# Approximate values from a learned model for known or invented materials

ML-r2SCAN predicts that a Hf5Si3/ZnTe (110) Schottky junction has an areal energy density of the interface of 0.9 J m-2.
ML-r2SCAN predicts that an Y/H-terminated diamond (111) Schottky junction has an areal energy density of the interface of -0.1 J m-2.
ML-r2SCAN predicts that a Ti3SiC2/ZnS (110) Schottky junction has an areal energy density of the interface of -1.4 J m-2.
ML-r2SCAN predicts that a RuZn3/InP (100) Schottky junction has an areal energy density of the interface of 0.7 J m-2.
ML-r2SCAN gives NbPt2 on Si(111) an areal energy density of the interface of -0.1 J m-2.
ML-r2SCAN gives an IrSn/GaN (000-1) Schottky junction an areal energy density of the interface of 1.5 J m-2.
ML-r2SCAN predicts that a MoNi4/N-terminated diamond (100) Schottky junction has an areal energy density of the interface of 3.4 J m-2.
ML-r2SCAN gives a GdSi/InP (100) Schottky junction an areal energy density of the interface of -0.5 J m-2.
ML-r2SCAN gives Ag on BeTe(110) an areal energy density of the interface of 0.8 J m-2.
ML-r2SCAN gives Ag3Sn on SiGe(001) an areal energy density of the interface of 0.7 J m-2.
ML-r2SCAN predicts that IrO2 on Si(001), with segregated C has an areal energy density of the interface of -4.1 J m-2.
ML-r2SCAN gives a V3Si/c-BN (001) Schottky junction an areal energy density of the interface of 3.4 J m-2.
ML-r2SCAN predicts that a TaIr/Ge (111) Schottky junction has an areal energy density of the interface of 1.0 J m-2.
ML-r2SCAN gives a Pd3P/3C-SiC (110) Schottky junction an areal energy density of the interface of 1.6 J m-2.
ML-r2SCAN gives a Nb6C5/GaSb (110) Schottky junction an areal energy density of the interface of 1.2 J m-2.
ML-r2SCAN gives a TaC/BeTe (001) Schottky junction an areal energy density of the interface of 1.5 J m-2.